Estimates for ideal, clean interfaces

cubic BaSnO₃(100) covered by tetragonal MnIr(110); ML-r²SCAN+rVV10 (remark: this method failed a lab check: work of separation); work of separation W_sep: 2.4 J/m²